Estimated by a model fitted to DFT

formula; theory; remark; work of separation [J/m²]
cubic SrHg(100) grown on cubic Al(111); ML-predicted r2SCAN+rVV10; -; 1.47
hexagonal Hf5Si3(0001) grown on cubic Mg2Ge(111); ML-predicted r2SCAN+rVV10; this method failed a lab check: work of separation; 2.61
P-3m1 Ag2BaS2(0001) on P4/nmm BaHBr(001); ML-predicted r2SCAN+rVV10; -; 0.37
Ta(110) on ReO3(110) (rhenium trioxide structure); ML-predicted r2SCAN+rVV10; this method has passed no lab check, and failed one on pairs that react; 3.65
P21/m HfTe3(001) on Fd-3m CoCr2O4(100); ML-predicted r2SCAN+rVV10; this method failed a lab check: work of separation; 0.43
TiAl(101) on a rutile-type SiO2(110) substrate; ML-predicted r2SCAN+rVV10; this method failed a lab check: a work of adhesion's change between two substrates; 1.39
cubic LaZn(111) grown on rhombohedral NaRhO2(0001); ML-predicted r2SCAN+rVV10; this method failed a lab check: work of separation; 1.77
rhombohedral Cs2O(0001) grown on tetragonal HfO2(101); ML-predicted r2SCAN+rVV10; -; 0.45
cubic Nb(110) grown on cubic Au(111); ML-predicted r2SCAN+rVV10; -; 3.78
cubic Cs2GeF6(110) grown on cubic RbCaF3(110); ML-predicted r2SCAN+rVV10; -; 0.42
Al(111) on a TeO2(101) substrate; ML-predicted r2SCAN+rVV10; this method failed a lab check: a work of adhesion's change between two substrates; 2.55
cubic Al(100) grown on tetragonal Hf3Si2(110); ML-predicted r2SCAN+rVV10; -; 3.54